Machine-learning estimates, not calculations

surrogate r2SCAN+rVV10 gives the monoclinic TaAs2(10-1)/hexagonal CoSn(0001) interface a separation work of 2.52 J m⁻².
surrogate r2SCAN+rVV10 predicts that the tetragonal TaO2(100)/cubic PbS(100) interface (remark: this method failed a lab check: work of separation) has a separation work of 0.48 J m⁻².